Estimated by a model fitted to DFT

According to ML-predicted r2SCAN+rVV10, iridium(001) on a berlinite-type gallium phosphate (01−12) substrate (remark: this method failed a lab check: a work of adhesion's change between two substrates) has a work of separation W_sep of 1.14 J/m2.
At the ML-predicted r2SCAN+rVV10 level, the dimolybdenum carbide (010)/Ca4As2O(103) interface (remark: this method failed a lab check: work of separation) shows a work of separation W_sep of 2.27 J/m2.
At the ML-predicted r2SCAN+rVV10 level, the YMg(111)/Co2FeAl(100) interface shows a work of separation W_sep of 3.3 J/m2.
According to ML-predicted r2SCAN+rVV10, the V8N(110)/SrNb4O6(001) interface has a work of separation W_sep of 3 J/m2.